Estimates, from a fitted model

Columns: ML-estimated forbidden gap [eV]; ML-estimated highest phonon frequency [wavenumbers]; ML-estimated shear modulus [GPa]; ML-estimated thermal conductivity λ [W/(m K)]
Ca3Co6Ag4TeO17: 1.13 650 56 2.21
TbTmTa2O8: 4.82 835 77 2.37
Te4Tl2Zn3: 1.39 196 15 0.75
K1.88Rb0.12Se: 2.08 144 9 2.08
BaSe4SiSr (P2_1/m): 3.15 437 17 0.82
Bi8Cl2O11: 2.83 613 22 1.17
As2NaS6Sb: 1.96 415 12 0.84
O9Pr2PtRu2: 0.31 697 67 3.33
Ba3BiS4Cl (I4/mcm): 2.19 333 20 0.64
Ce1.8Gd0.2O3: 2.76 509 53 2.79
Ag2Hg0.97Be0.03SiTe4: 0.92 395 14 0.489
As3Co3O13Sr (P2_1/m): 2.14 927 42 2.84
Ba3MoO6: 3.03 779 28 1.27
B3GdO10Sr4 (Cm): 5.86 1261 40 1.54
Ca3Si0.7Ge0.3O (Pnma): 0.85 412 44 1.35
Bi3NbS7: 0.99 381 22 0.80